Calculated results with some random noise added

- β-Ga2O3, nearest-neighbor pair of Fe replacing a Ga atom and a C atom occupying an O site: approximate HSE06 transition level below conduction band (-1/-2) -0.05 eV
- 4H-SiC, B on C's site next to O on C's site: approximate HSE06 ε(+1/0) measured down from the conduction band edge 0.89 eV
- zircon, ZrSiO4, P atom occupying a Si site next to a vacant O site: approximate HSE06 ε(0/-1) measured down from the conduction band edge 0.99 eV
- silicon, Au_Si-Ge_Si pair: approximate HSE06 (remark: at or just beyond a band edge in HSE06) transition level below conduction band (-1/-2) -0.24 eV
- m-HfO2, interstitial H: approximate HSE06 ε(+1/-1) measured down from the conduction band edge 1.8 eV